# Neural-network predictions for materials that may not exist

ML-r²SCAN+rVV10 gives 1L MoTe₂ in contact with VN(100) a work per unit area to rigidly separate the interface of 0.61 J/m2.
ML-r²SCAN gives NPdSc₄ (space group C2/c, #15) an ωp of 1.87 eV.
ML-r²SCAN with HSE06 band edges gives a film of IrSn on CdS(101̄0) (remark: this method failed a lab check) a Schottky barrier to the conduction band of 0.34 eV.
ML-r²SCAN+rVV10 with HSE06 band edges gives a film of rhombohedral RbIO₃(112̄0) on c-BN(110) a band offset VBM(RbIO₃) − VBM(BN) of -0.52 eV.
ML-r²SCAN+rVV10 predicts that amorphous Ga84Ni16 oxide (remark: a learned potential made the glass) has a Young's modulus of 115 GPa.
ML-r²SCAN+rVV10 with HSE06 band edges gives the cubic RhSi(111)/cubic Ge(111) interface (remark: this method failed a lab check) a Schottky barrier to the conduction band of 0.66 eV.
ML-r²SCAN gives Ge₇Mn (space group P3̄m1, #164) (remark: without LO-TO splitting) a highest-frequency Γ mode without LO–TO splitting of 269 cm⁻¹.
ML-r²SCAN+rVV10 gives amorphous SiWLaON (30.4 at.% Si, 4.5 at.% W, 2.6 at.% La, 31.3 at.% O and 31.3 at.% N) (remark: a learned potential made the glass) a Young's modulus of 139 GPa.
ML-r²SCAN with hybrid band edges predicts that the Al₀.₉B₀.₁O₀.₉₁N₀.₃₉–GaN interface (remark: a learned potential made the glass; this method failed a lab check) has a CBO (Al₀.₉B₀.₁O₀.₉₁N₀.₃₉ minus GaN) of 2.29 eV.
ML-r²SCAN predicts that a (100) slab of BaCaGe (space group Pnma, #62) (from the bulk band edges) has an ionization energy of 1.97 eV.
ML-GGA-PBEsol gives AgO₈Pd₅ThV (space group Pmm2, #25) a shear modulus μ of 43.4 GPa.
ML-r²SCAN gives the neutral lithium vacancy in Gd₂LiO₆Os (space group P2₁/c, #14) (under lithium-rich conditions) a formation enthalpy of 3.84 eV.
ML-r²SCAN predicts that Cr in Cu at 900 K has a free energy of grain boundary segregation of -0.30 eV.
ML-r²SCAN gives a (001) slab of Co₄MgSc₅ (space group P4/mmm, #123) a surface formation energy of 0.98 J/m2.
ML-r²SCAN predicts that crystalline Zr3Nb on amorphous HfSiO4 (remark: a learned potential made the glass) has an unrelaxed Wad of 3.07 J/m2.
ML-HSE06 + spin-orbit coupling predicts that the In₀.₁₈₇₅Ga₀.₈₁₂₅N–Al₀.₀₆₂₅Ga₀.₉₃₇₅N heterointerface grown on Al₀.₁₈₇₅Ga₀.₈₁₂₅N(0001) (remark: this method failed a lab check) has a band offset VBM(In₀.₁₈₇₅Ga₀.₈₁₂₅N) − VBM(Al₀.₀₆₂₅Ga₀.₉₃₇₅N) of 0.30 eV.
ML-r²SCAN+rVV10 gives S₈ScTl₄Y₃ (space group R3̄m, #166) an effective mass of a hole (m*h) of 0.35 m_e.
ML-r²SCAN+U gives a (011) slab of Mg₂NiO₃ (space group Immm, #71) (from the bulk band edges) an ionization energy of 5.00 eV.
ML-r²SCAN gives V17O47 (space group P2/m) an estimated Eg of 0.00 eV.
ML-HSE predicts that amorphous Ge30Si17As13Se40 (remark: a learned potential made the glass) has an estimated Eg excluding tail states of 1.85 eV.
ML-r²SCAN gives Ba₆Be₂In₂MgRe (space group C2/m, #12) a bulk modulus B of 18.3 GPa.
ML-r²SCAN gives a (011̄2) slab of In₂Sc₃Zr₃ (space group R3̄m, #166) a surface formation energy of 1.49 J/m2.
ML-r²SCAN on a learned potential's paths predicts that zinc vacancy diffusion in CuS₃ScZn (space group R3m, #160) (ion charge: 2, path: the easiest) has a migration barrier of 0.98 eV.
ML-r²SCAN+rVV10 with HSE06 band edges predicts that a film of orthorhombic SiS₂(010) on rhombohedral Al₂O₃(011̄2) has a band offset VBM(SiS₂) − VBM(Al₂O₃) of 0.76 eV.
ML-r²SCAN+U predicts that the neutral oxygen vacancy in Cl₁₀Cs₃Np₂O (space group C2/m, #12) (under oxygen-rich conditions) has a formation enthalpy of 4.06 eV.
ML-r²SCAN predicts that a (012) slab of Ga₂S₃SeSr (space group Fddd, #70) (from the bulk band edges) has an ionization energy of 6.31 eV.
ML-r²SCAN gives Nb3Sn on AlN(0001) an interface energy per unit area of 2.16 J/m2.
ML-HSE gives Ca₂LaS₄Sr (space group P2/m, #10) an estimated Eg of 0.00 eV.
ML-r²SCAN predicts that Hf/Pd site exchange in B₃Hf₃Pd (space group Cmcm, #63) (charge: 0) has a site-exchange energy for two neighboring atoms of 2.46 eV.
ML-r²SCAN predicts that a neutral N vacancy in LiCa4C3N6 (space group Im-3m) (N-rich) has a formation enthalpy of 1.83 eV.
ML-r²SCAN+U and HSE06 predicts that Ag₂CuO₄ (space group P2₁, #4) has an ε∞ of 9.7.
ML-r²SCAN+rVV10 with HSE06 band edges predicts that nitrogen replacing oxygen in Ag₂O₇Se₂ (space group Pba2, #32) (remark: further charges may be stable) has a transition level ε(0/−1) measured from the VBM of 1.59 eV.